Surrogate-model predictions

surrogate HSE06 run on theta-Al₂O₃ in C2/m, Te on the O site next to Cd on the Al site (Te_O–Cd_Al) (remark: shallow levels aren't counted) finished: transition level above valence band (+4/+3) = 0.53 eV
surrogate HSE06 run on HfZrO₄ in Pc, La on the Zr site next to B on the Zr site (La_Zr–B_Zr), chemically ordered alloy (remark: shallow levels aren't counted) finished: transition level above valence band (+1/0) = 0.71 eV